Estimates, from a fitted model

Hint: BaSrSiO4 has an ML-estimated forbidden gap of 6.79 eV.
Hint: Ag2Sr0.92Ba0.08GeS4 has an ML-estimated forbidden gap of 1.90 eV.
Hint: CoC$_2$(SO)$_2$ has an ML-estimated forbidden gap of 1.44 eV.
Hint: thallium cesium fluoride (Tl$_{0.99}$Cs$_{0.01}$F) has an ML-estimated forbidden gap of 3.83 eV.
Hint: Ag$_2$Cu$_7$Se$_4$I$_4$O$_{14}$ has an ML-estimated forbidden gap of 2.12 eV.